Surrogate-model predictions (not first-principles results):

We ran ML-r2SCAN meta-GGA on a-ZrO2 covered by Cr3Nb (remark: a learned potential made the glass; this method failed a lab check) and found that its effective work function of the metal on the dielectric is 4.01 eV.
When the NbSn2/AlP(001) interface is calculated with ML-r2SCAN meta-GGA, the interface energy E_int is 1.11 J/m².
When rhombohedral Zr3Tl2C2 (R-3m, No. 166) is calculated with ML-r2SCAN meta-GGA, the ρ(300 K) is 24.2 μΩ·cm.
We ran ML-r2SCAN meta-GGA on tetragonal CdCo4P2 (P4_2/mnm, No. 136) and found that its predicted band gap Eg is 0.00 eV.
We ran ML-r²SCAN+rVV10 on ML SnS contacted by Y(0001) and found that its unrelaxed interfacial cleavage energy is 4.32 J/m².
When Na2Ca3Pt3O10 (C2/c) is calculated with ML-r2SCAN meta-GGA, the ion-clamped dielectric constant is 4.94.
When a neutral vacant B site in hexagonal La3Ni13B2 (P6/mmm, No. 191) (B-rich) is calculated with ML-r2SCAN meta-GGA, the E_f is 1.61 eV.
We ran an ML model of a dielectric-dependent hybrid + SOC on β-Al0.75Ga1.25O3/β-AlGaO3 on β-Al0.5Ga1.5O3(−201) (remark: this method failed a lab check) and found that its valence band offset ΔEv (positive if lower in β-AlGaO3) is 0.08 eV.
We ran ML-r²SCAN+rVV10 with HSE06 band edges on Fm-3m Pd(100) on P-3m1 SrZn2P2(10-11) (remark: this method failed a lab check) and found that its electron injection barrier is 0.68 eV.
When tetragonal SrGaTi(PO4)3 (I4/mmm, No. 139) is calculated with ML-HSE06 hybrid DFT, the predicted band gap Eg is 4.17 eV.
We ran ML-DFT (PBEsol) on cubic La6ZnS(110) (Pm-3, No. 200) and found that its surface energy per unit area is 0.86 J/m².
We ran ML-r²SCAN+U on tetragonal ScSbO4 (P-4m2, No. 115) (remark: without LO-TO splitting) and found that its highest-frequency Γ mode without LO–TO splitting is 758 cm⁻¹.
When an AlAs(110)/MgSe2(100) stack is calculated with ML-r²SCAN+rVV10 (remark: this method failed a lab check), the W_sep is 0.66 J/m².
When the (001) surface of ZrW4N6 (Cmcm) is calculated with ML-r2SCAN meta-GGA, the work function Φ is 4.31 eV.
When Y5NiCu4 (P4/mmm) is calculated with ML-r2SCAN meta-GGA, the heat of formation is -0.23 eV atom⁻¹.
We ran ML-r2SCAN meta-GGA on an isolated Y solute atom in beta-Co and found that its E_sol relative to the pure solute element is 1.85 eV.
When rhombohedral Cs4HgP2(10-17) (R-3m, No. 166) (from the bulk band edges) is calculated with ML-HSE06 hybrid DFT, the VBM depth below vacuum is 2.30 eV.
When monoclinic NdV3O9 (P2_1/m, No. 11) is calculated with ML-r2SCAN meta-GGA, the average lattice thermal conductivity κL at 300 K without isotope scattering (Boltzmann transport equation, r2SCAN) is 2.47 W/(m·K).
We ran an ML model of a learned potential on amorphous As20Te40S40 and found that its density is 4.30 g/cm³.
When the Re(0001)/B-ended aluminium diboride-type VB2(0001) interface is calculated with ML-r²SCAN+rVV10 (remark: this method failed a lab check), the W_sep is 5.10 J/m².
We ran ML-r2SCAN meta-GGA on an amorphous SiO2/HfO2 gate stack with 75% Tc–25% P oxide dipole layer (remark: a learned potential made the glass; this method failed a lab check; the HfO2 is largely crystalline) and found that its gate threshold voltage shift is -0.252 V.
We ran ML-r2SCAN meta-GGA on a neutral vacant Be site in orthorhombic BeGeN2 (Pna2_1, No. 33) (Be-rich) and found that its E_f is 6.99 eV.
We ran ML-r²SCAN+rVV10 on a-Al2O3–HfO2–ZrO2–SiO2 (29 mol% Al2O3, 46.5 mol% HfO2, 14.2 mol% ZrO2, 10.3 mol% SiO2) (remark: a learned potential made the glass) and found that its modulus of elasticity in tension is 143 GPa.
When K2Hf2Tc8O19 (P312) is calculated with ML-r2SCAN meta-GGA, the heat of formation is -2.02 eV atom⁻¹.